## LaPb3 on top of BAs (001)
ML-r2SCAN with HSE06 band edges results
remark: this method failed a lab check
electron barrier: 1.20 eV

## Sc6SbS4 in Cmcm, S hopping between interstitial positions, path: the easiest
ML-r2SCAN on a learned potential's paths results
migration barrier: 1.31 eV

## amorphous Si0.45Y0.31Al0.24O1.57N0.1
ML-DFT (r2SCAN) results
remark: a learned potential made the glass
formation energy: -3.13 eV/atom

## ML α-In2Se3 (tetrahedral In down)/Mg (10-10) interface
ML-r2SCAN+rVV10 with HSE06 band edges results
remark: this method failed a lab check
electron barrier: 0.01 eV

## largely disordered CrHf gate on a-HfO2
ML-DFT (r2SCAN) results
remark: a learned potential made the glass; this method failed a lab check
effective work function: 3.56 eV

## SrCuAlSi2S7 in P31, Si and Al on each other's sites, charge: 0
ML-DFT (r2SCAN) results
energy to exchange two nearby atoms: 1.04 eV

## Ta2MoSe2S4 in P3m1
ML-r2SCAN+rVV10 results
formation energy: -1.02 eV per atom

## P42/mnm MgF2(100) on Pnma GeSe(100)
ML-r2SCAN+rVV10 with HSE06 band edges results
valence offset (film less substrate): -6.46 eV

## ML MoSe2/Ti2CCl2 interface
ML-r2SCAN+rVV10 with HSE06 band edges results
remark: this method failed a lab check
electron barrier: 0.92 eV

## interface of In0.6875Ga0.3125As0.75P0.25 with In0.25Ga0.75As0.75Sb0.25, coherently strained to (001)-oriented In0.25Al0.75As
ML-HSE06 + spin-orbit coupling results
remark: this method failed a lab check
electron barrier from the first layer into the second: 0.19 eV

## Al(Re) alloy at 750 K
ML-DFT (r2SCAN) results
free energy of segregation to grain boundaries: -0.29 eV

## orthorhombic InI (001)/tetragonal Sm2O2Te (103)
ML-r2SCAN+rVV10 with HSE06 band edges results
remark: 4f levels left out
valence offset (film less substrate): 0.12 eV